Machine-learning estimates, not calculations

According to ML-predicted HSE06, the -5 state of Na_Al with a neighbouring V_Al in α-Al2O3 has a migration enthalpy of 2.47 eV.